# A fitted model's guesses for possibly hypothetical materials

Crystal  Space group  System  Functional  Defect formation enthalpy ΔHf [eV]
ordered YTi₃.₇₅Zr₀.₂₅N₅  P4/m  neutral point defect V_N, N-rich  ML-r2SCAN meta-GGA  2.57